# Approximate values from a learned model for known or invented materials

| formula | symmetry | functional | electron effective mass [electron masses] |
|---|---|---|---|
| Ca<sub>2</sub>IrF<sub>7</sub> | P2<sub>1</sub>/c | ML-DFT (r2SCAN) | 9 |
| K<sub>4</sub>P<sub>2</sub>O<sub>6</sub>·4H<sub>2</sub>O | P2<sub>1</sub>/c | ML-r2SCAN+rVV10 | 0.6 |